Estimated by a model fitted to DFT

{"formula": "interface between La(111) and Al-terminated Nb2AlC(0001) (211 MAX type)", "xc": "estimated r²SCAN+rVV10", "remark": "this method has passed no lab check, and failed one on pairs that react", "interfacial work of separation [J m-2]": 2.5}